| crystal | space group | theory | static dielectric constant ε_0 |
|---|---|---|---|
| triclinic CaIn2Si2O8 | P-1, #2 | ML-r²SCAN | 10.5 |
| orthorhombic Si5O9 | Pnma, #62 | ML-r²SCAN+U and HSE06 | 5.00 |